compound & space group & case & theory & remark & result \\
\hline
BeRu on an a-ZrO2 substrate & - & - & ML-r2SCAN & a learned potential made the glass; this method failed a lab check & effective work function (EWF) 4.17 eV \\
TaS2–1L α-In2Se3 (tetrahedral In down) interface & - & - & ML-r2SCAN+rVV10 & - & ideal work of separation (unrelaxed) 0.25 J m-2 \\
Nb2O5 & C2/c & (110) face & ML-r2SCAN & - & E_vac − E_VBM 7.39 eV \\
Sn3Ge3S2O4 & P3m1 & - & ML-HSEsol & - & heat of formation -0.89 eV per atom \\